At the ML-hybrid DFT (HSE06) level, a substitutional Cl dopant in Se [P3121, no. 152] (remark: further charges may be stable) shows a transition level above valence band (0/-1) of 0.93 eV.
According to ML-r²SCAN with HSE06 band edges, an O self-interstitial in Ba1 Ga4 O7 [C2/c, no. 15] (remark: further charges may be stable) has a transition level above valence band (0/-1) of 2.40 eV.
At the ML-r²SCAN+rVV10 with HSE06 band edges level, a substitutional Si impurity at the Sr site in Cu2 Ge1 Se4 Sr1 [P3121, no. 152] (remark: further charges may be stable) shows a transition level above valence band (0/-1) of 1.54 eV.
According to ML-hybrid DFT (HSE06), Mn on Al's site in Al2SbAs [I-42d] (remark: further charges may be stable) has a transition level above valence band (0/-1) of 0.41 eV.
At the ML-hybrid DFT (HSE06) level, a substitutional C impurity at the As site in As1 O1 Y1 Zn1 [P4/nmm, no. 129] (remark: further charges may be stable) shows a transition level above valence band (0/-1) of 0.07 eV.
At the ML-DD-RSH-CAM level, a Cu vacancy in Cu1 Hg2 In1 S8 Zn4 [P2/c, no. 13] (remark: further charges may be stable) shows a transition level above valence band (0/-1) of 0.32 eV.
According to ML-r²SCAN+rVV10 with HSE06 band edges, a substitutional N impurity at the S site in Ag3 Nb1 S4 [P-43m, no. 215] (remark: further charges may be stable) has a transition level above valence band (0/-1) of 0.76 eV.
At the ML-hybrid DFT (HSE06) level, F vacancy in RbCaF3 [I-4m2] (remark: further charges may be stable) shows a transition level above valence band (0/-1) of 8.34 eV.
At the ML-r²SCAN+rVV10 with HSE06 band edges level, a substitutional Se impurity at the F site in Ag1 C6 F5 [Cmcm, no. 63] (remark: further charges may be stable) shows a transition level above valence band (0/-1) of 1.99 eV.
According to ML-hybrid DFT (HSE06), a Zn-on-S antisite in Ca1 S3 Zn2 [Imm2, no. 44] (remark: further charges may be stable) has a transition level above valence band (0/-1) of 2.98 eV.
At the ML-r²SCAN with HSE06 band edges level, a substitutional C impurity at the Sb site in Ca1 Cu3 F13 Sb1 Sr4 [P1, no. 1] (remark: further charges may be stable) shows a transition level above valence band (0/-1) of 1.01 eV.
According to ML-r²SCAN with HSE06 band edges, a substitutional Li impurity at the Zn site in Cd1 S4 Zn3 [P-43m, no. 215] (remark: further charges may be stable) has a transition level above valence band (0/-1) of 0.26 eV.
At the ML-r²SCAN with HSE06 band edges level, B vacancy in Ag3BO3 [R-3c] (remark: further charges may be stable) shows a transition level above valence band (0/-1) of 1.44 eV.
According to ML-r²SCAN with HSE06 band edges, an In self-interstitial in Be2 In2 O5 [P-1, no. 2] (remark: further charges may be stable) has a transition level above valence band (0/-1) of 3.92 eV.
At the ML-r²SCAN+rVV10 with HSE06 band edges level, a substitutional Se impurity at the F site in C32H28F6N8O4Zn [P-1, no. 2] (remark: further charges may be stable) shows a transition level above valence band (0/-1) of 2.32 eV.
According to ML-r²SCAN with HSE06 band edges, a substitutional B impurity at the C site in Al3 C3 Sc1 [P63/mmc, no. 194] (remark: further charges may be stable) has a transition level above valence band (0/-1) of 0.02 eV.
At the ML-hybrid DFT (HSE06) level, a substitutional Mo impurity at the Nb site in double perovskite Sr2DyNbO6 (remark: further charges may be stable; 4f levels left out) shows a transition level above valence band (0/-1) of 4.02 eV.
At the ML-hybrid DFT (HSE06) level, a Cu-on-Sn antisite in Be1 Cu2 Mg1 Se5 Sn1 [R3, no. 146] (remark: further charges may be stable) shows a transition level above valence band (0/-1) of 0.31 eV.
At the ML-hybrid DFT (HSE06) level, Al on Mg's site in Mg2TaN3 [C2/m] (remark: further charges may be stable) shows a transition level above valence band (0/-1) of 2.39 eV.
According to ML-hybrid DFT (HSE06), a substitutional Li impurity at the Zn site in N2 O6 Zn1 [Pa-3, no. 205] (remark: further charges may be stable) has a transition level above valence band (0/-1) of 0.74 eV.
According to ML-r²SCAN with HSE06 band edges, a substitutional Zn impurity at the F site in Ba3 F10 Hf1 [Cmcm, no. 63] (remark: further charges may be stable) has a transition level above valence band (0/-1) of 6.52 eV.
According to ML-r²SCAN with HSE06 band edges, a N vacancy in Cr1 Mg3 N4 [Pmn21, no. 31] (remark: further charges may be stable) has a transition level above valence band (0/-1) of 2.94 eV.
According to ML-hybrid DFT (HSE06), Ba vacancy in Ba3La2Sb4 [Pnma] (remark: further charges may be stable) has a transition level above valence band (0/-1) of 0.00 eV.
At the ML-hybrid DFT (HSE06) level, Zn on Si's site in NaSi2N3 [Cmc21] (remark: further charges may be stable) shows a transition level above valence band (0/-1) of 0.95 eV.
At the ML-DD-RSH-CAM level, N vacancy in Sr2AgN [R3m] (remark: further charges may be stable) shows a transition level above valence band (0/-1) of 1.27 eV.
At the ML-r²SCAN+rVV10 with HSE06 band edges level, O on Sb's site in CsK2Sb [Fm-3m] (remark: further charges may be stable) shows a transition level above valence band (0/-1) of 1.59 eV.
At the ML-r²SCAN with HSE06 band edges level, a H interstitial in Cu2 O1 [Pn-3m, no. 224] (remark: further charges may be stable) shows a transition level above valence band (0/-1) of 1.45 eV.
At the ML-DD-RSH-CAM level, a substitutional N impurity at the O site in C5H7O2Tl [Iba2, no. 45] (remark: further charges may be stable) shows a transition level above valence band (0/-1) of 3.12 eV.
At the ML-r²SCAN+rVV10 with HSE06 band edges level, a S-on-Zn antisite in Al2 S5 Zn2 [C2, no. 5] (remark: further charges may be stable) shows a transition level above valence band (0/-1) of 2.01 eV.
According to ML-r²SCAN with HSE06 band edges, a substitutional Sb impurity at the Al site in Al1 Cu1 S2 [I41/amd, no. 141] (remark: further charges may be stable) has a transition level above valence band (0/-1) of 1.38 eV.
According to ML-r²SCAN with HSE06 band edges, a substitutional Ca impurity at the Bi site in Bi4 O7 Pb1 [Pmn21, no. 31] (remark: further charges may be stable) has a transition level above valence band (0/-1) of 0.55 eV.
According to ML-DD-RSH-CAM, an O self-interstitial in As1 O4 Y1 [I41/amd, no. 141] (remark: further charges may be stable) has a transition level above valence band (0/-1) of 4.79 eV.